Mn$_{6}$Cr$_{2}$Sb$_{4}$Mo$_{5}$Pd$_{24}$ [P4/mmm, tetragonal]; ML-r2SCAN; R(650 nm) 60.8 %
calcium lanthanum telluride Ca$_{4}$LaTe$_{5}$ [I4/mmm, tetragonal]; ML-r2SCAN+rVV10; R(650 nm) 14.5 %
ScTaMnNbMo$_{5}$Rh [P3m1, trigonal]; ML-r2SCAN; R(650 nm) 63.0 %
Hf3CBi [Pm-3m]; ML-r2SCAN; R(650 nm) 48.6 %
intermetallic MgMn$_{2}$Pd$_{5}$ [I4/mmm, tetragonal]; ML-r2SCAN; R(650 nm) 60.9 %
Ba4AgAuI2 [P2/m]; ML-r2SCAN+rVV10; R(650 nm) 33.9 %
indium gallium hafnium nitride InGaHf$_{2}$N$_{4}$ [Imma, orthorhombic]; ML-r2SCAN; R(650 nm) 28.9 %
intermetallic Ni$_{2}$PtGa [P4/mmm, tetragonal]; ML-r2SCAN; R(650 nm) 66.2 %
samarium gallium germanide Sm$_{7}$Ga$_{12}$Ge$_{4}$ [Pmm2, orthorhombic]; ML-r2SCAN; R(650 nm) 55.5 %
ordered Mo$_{0.75}$W$_{0.25}$B [Pm, monoclinic]; ML-r2SCAN; R(650 nm) 63.6 %
scandium cobalt silicide Sc$_{2}$Co$_{2}$Si [Immm, orthorhombic]; ML-r2SCAN; R(650 nm) 53.9 %
LaMg$_{3}$Zr$_{4}$Ni$_{4}$Rh$_{4}$ [P3m1, trigonal]; ML-r2SCAN; R(650 nm) 51.8 %
rhenium iridium boride Re$_{2}$IrB$_{6}$ [P$\bar{6}$2m, hexagonal]; ML-r2SCAN; R(650 nm) 41.9 %
intermetallic Sr$_{2}$PdAl$_{3}$ [P6$_{3}$/mmc, hexagonal]; ML-r2SCAN; R(650 nm) 52.8 %
scandium palladium tin silicide Sc$_{2}$Pd$_{5}$SnSi$_{2}$ [P4/mbm, tetragonal]; ML-r2SCAN; R(650 nm) 53.2 %
intermetallic GaTiCo$_{2}$ [P4/mmm, tetragonal]; ML-r2SCAN; R(650 nm) 49.3 %